At the ML-r2SCAN+rVV10 with HSE06 band edges level, Ni on Sn's site in BaLaCuSn4SeS6 [P1] (in the growth that favours it most) (remark: further charges may be stable) shows a formation energy with Fermi level in mid gap of 1.28 eV.

At the ML-r2SCAN+rVV10 with HSE06 band edges level, a S_N center in ThNCl [P4/nmm] (optimal growth conditions for forming the defect) (remark: further charges may be stable) shows a formation energy with Fermi level in mid gap of 0.97 eV.

At the ML-r2SCAN+rVV10 with HSE06 band edges level, C on Sb's site in Sb2Te3 [C2/m] (in the growth that favours it most) (remark: further charges may be stable) shows a formation energy with Fermi level in mid gap of 2.87 eV.

According to an ML model of the study of a defect (r2SCAN+rVV10, against HSE06's band edges), a Zn_i center in GaTe [C2/m] (remark: further charges may be stable) has a defect's formation energy in mid-gap, under the growth that favours it of 1.94 eV.

At the ML-r2SCAN with HSE06 band edges level, As vacancy in CaGa4As4S [R3m] (in the growth that favours it most) (remark: further charges may be stable) shows a formation energy with Fermi level in mid gap of 2.22 eV.

At the ML model of the study of a defect (r2SCAN+rVV10, against HSE06's band edges) level, a N_Se center in Sc2GeSe4 [Fd-3m] (remark: further charges may be stable) shows a defect's formation energy in mid-gap, under the growth that favours it of 1.12 eV.

At the ML model of the study of a defect (r2SCAN+rVV10, against HSE06's band edges) level, a H_i center in GeP [C2/m] (remark: further charges may be stable) shows a defect's formation energy in mid-gap, under the growth that favours it of 1.54 eV.

At the ML-r2SCAN+rVV10 with HSE06 band edges level, Y on Sr's site in Sr3Al2As4 [C2/c] (in the growth that favours it most) (remark: further charges may be stable) shows a formation energy with Fermi level in mid gap of 0.71 eV.

At the ML-r2SCAN with HSE06 band edges level, a F_O center in C8H8O4W [Aea2] (optimal growth conditions for forming the defect) (remark: further charges may be stable) shows a formation energy with Fermi level in mid gap of 1.46 eV.

At the ML-r2SCAN with HSE06 band edges level, a V_P center in BaCaGe4P4 [P1] (optimal growth conditions for forming the defect) (remark: further charges may be stable) shows a formation energy with Fermi level in mid gap of 1.25 eV.

According to ML-r2SCAN with HSE06 band edges, a V_Hg center in Ba2HgCdS4 [I-42m] (optimal growth conditions for forming the defect) (remark: further charges may be stable) has a formation energy with Fermi level in mid gap of 1.19 eV.

At the ML model of the study of a defect (r2SCAN, against HSE06's band edges) level, a Sr_Cs center in CsGaS2 [P-4m2] (remark: further charges may be stable) shows a defect's formation energy in mid-gap, under the growth that favours it of 0.51 eV.

According to ML-r2SCAN+rVV10 with HSE06 band edges, Ba on S's site in Pd3P2S8 [P-3m1] (in the growth that favours it most) (remark: further charges may be stable) has a formation energy with Fermi level in mid gap of 3.04 eV.

At the ML model of the study of a defect (r2SCAN, against HSE06's band edges) level, a H_i center in BAlO3 [R3c] (remark: further charges may be stable) shows a defect's formation energy in mid-gap, under the growth that favours it of 2.51 eV.

According to ML-r2SCAN with HSE06 band edges, a Sn_Bi center in BiSc(BO3)2 [R-3] (optimal growth conditions for forming the defect) (remark: further charges may be stable) has a formation energy with Fermi level in mid gap of 1.07 eV.

According to ML-r2SCAN with HSE06 band edges, a N_S center in keutschite (AgCu2AsS4) (optimal growth conditions for forming the defect) (remark: further charges may be stable) has a formation energy with Fermi level in mid gap of 3.11 eV.

According to ML-r2SCAN with HSE06 band edges, a Co_Ga center in Ga4As3P [P-43m] (optimal growth conditions for forming the defect) (remark: further charges may be stable) has a formation energy with Fermi level in mid gap of 0.98 eV.

According to ML-r2SCAN with HSE06 band edges, a V_Ta center in InNiTa [F-43m] (optimal growth conditions for forming the defect) (remark: further charges may be stable) has a formation energy with Fermi level in mid gap of 3.08 eV.

At the ML-r2SCAN with HSE06 band edges level, a Sb_In center in InGaSb2 [P-4m2] (optimal growth conditions for forming the defect) (remark: further charges may be stable) shows a formation energy with Fermi level in mid gap of 1.12 eV.

At the ML-r2SCAN with HSE06 band edges level, a N_Se center in Mg6SeO5 [C2/m] (optimal growth conditions for forming the defect) (remark: further charges may be stable) shows a formation energy with Fermi level in mid gap of 1.35 eV.

At the ML-r2SCAN with HSE06 band edges level, a Se_P center in AlGeP [P3m1] (optimal growth conditions for forming the defect) (remark: further charges may be stable) shows a formation energy with Fermi level in mid gap of 0.51 eV.

At the ML-r2SCAN+rVV10 with HSE06 band edges level, a V_Bi center in FeBiS3 [R-3] (optimal growth conditions for forming the defect) (remark: further charges may be stable) shows a formation energy with Fermi level in mid gap of 0.93 eV.

At the ML-r2SCAN+rVV10 with HSE06 band edges level, interstitial Se in Cd3BeSe4 [P-43m] (in the growth that favours it most) (remark: further charges may be stable) shows a formation energy with Fermi level in mid gap of 1.46 eV.

According to ML-r2SCAN+rVV10 with HSE06 band edges, an As_Se center in InSbSe [Cm] (optimal growth conditions for forming the defect) (remark: further charges may be stable) has a formation energy with Fermi level in mid gap of 0.60 eV.